Machine-learning estimates, not calculations

{"formula": "monoclinic tantalum triselenide (10-1)/cubic rhodium(111)", "xc": "estimated r2SCAN+rVV10", "work of separation [J/m²]": 1.23}
{"formula": "cubic NbIr3(100)/hexagonal Pt2Si3(10-10)", "xc": "estimated r2SCAN+rVV10", "work of separation [J/m²]": 4.37}
{"formula": "tetragonal zinc silicon arsenide (101)/tetragonal germanium dioxide (110)", "xc": "estimated r2SCAN+rVV10", "work of separation [J/m²]": 0.63}
{"formula": "tetragonal ruthenium dioxide (110)/tetragonal iron platinum (100)", "xc": "estimated r2SCAN+rVV10", "work of separation [J/m²]": 2.8}
{"formula": "indium(101) bonded to Ca-terminated calcium stannate (010) (orthorhombic perovskite structure)", "xc": "estimated r2SCAN+rVV10", "remark": "this method failed a lab check: a work of adhesion's change between two substrates", "work of separation [J/m²]": 0.75}
{"formula": "P-31m BaSb2O6(10-11) on Cmcm Ta3N5(001)", "xc": "estimated r2SCAN+rVV10", "work of separation [J/m²]": 2.08}
{"formula": "bismuth(0001) bonded to nickel germanide (111) (MnP structure)", "xc": "estimated r2SCAN+rVV10", "remark": "this method has passed no lab check, and failed one on pairs that react", "work of separation [J/m²]": 0.85}
{"formula": "hexagonal Ta2GaC(0001)/tetragonal titanium diantimonide (101)", "xc": "estimated r2SCAN+rVV10", "work of separation [J/m²]": 3.5}
{"formula": "orthorhombic diniobium carbide (100)/orthorhombic silver selenate (001)", "xc": "estimated r2SCAN+rVV10", "remark": "this method failed a lab check: work of separation", "work of separation [J/m²]": 4.22}
{"formula": "Pmn21 Cu3PSe4(010) on R-3m KLaO2(0001)", "xc": "estimated r2SCAN+rVV10", "work of separation [J/m²]": 0.37}
{"formula": "orthorhombic Gd3GaO6(110)/cubic zinc telluride (110)", "xc": "estimated r2SCAN+rVV10", "work of separation [J/m²]": 0.47}
{"formula": "Fm-3m HfC(100) on P6/mmm ZrB2(10-11)", "xc": "estimated r2SCAN+rVV10", "work of separation [J/m²]": 2.62}
{"formula": "Fm-3m PrH2(110) on Pm-3m KMgF3(100)", "xc": "estimated r2SCAN+rVV10", "remark": "this method failed a lab check: work of separation", "work of separation [J/m²]": 0.63}
{"formula": "hexagonal Sc5Ge3(10-11)/cubic vanadium(110)", "xc": "estimated r2SCAN+rVV10", "work of separation [J/m²]": 3.06}
{"formula": "P63/mmc Co(10-11) on Pbcn MgNb2O6(100)", "xc": "estimated r2SCAN+rVV10", "remark": "this method failed a lab check: work of separation", "work of separation [J/m²]": 0.67}
{"formula": "cubic trinickel silicide (111)/cubic rhodium(111)", "xc": "estimated r2SCAN+rVV10", "work of separation [J/m²]": 4.6}
{"formula": "orthorhombic palladium monosilicide (111)/cubic MgAg(110)", "xc": "estimated r2SCAN+rVV10", "work of separation [J/m²]": 2.16}
{"formula": "Fddd TiGe2(111) on Pnma SrCO3(001)", "xc": "estimated r2SCAN+rVV10", "remark": "this method failed a lab check: work of separation", "work of separation [J/m²]": 0.36}
{"formula": "rhodium(001) bonded to Ru-terminated ruthenium monosilicide (111) (caesium chloride structure)", "xc": "estimated r2SCAN+rVV10", "remark": "this method has passed no lab check, and failed one on pairs that react", "work of separation [J/m²]": 4.11}
{"formula": "orthorhombic scandium monogermanide (111)/hexagonal boron nitride (0001)", "xc": "estimated r2SCAN+rVV10", "remark": "this method failed a lab check: work of separation", "work of separation [J/m²]": 0.29}
{"formula": "hexagonal chromium aluminum carbide (0001)/hexagonal Nb2AlC(0001)", "xc": "estimated r2SCAN+rVV10", "work of separation [J/m²]": 5.7}
{"formula": "Fd-3m Ti2C(111) on I-42d MgGeAs2(100)", "xc": "estimated r2SCAN+rVV10", "remark": "this method failed a lab check: work of separation", "work of separation [J/m²]": 3.78}
{"formula": "P6/mmm TaB2(10-12) on F-43m InAs(110)", "xc": "estimated r2SCAN+rVV10", "remark": "this method failed a lab check: work of separation", "work of separation [J/m²]": 1.92}
{"formula": "P63/mmc Ti(10-10) on Pm-3m Ti3InN(100)", "xc": "estimated r2SCAN+rVV10", "work of separation [J/m²]": 4.2}